Ca3PdSi3 [Cmcm] by ML-r²SCAN -> plasmonic quality −ε1/ε2 at 633 nm 0.00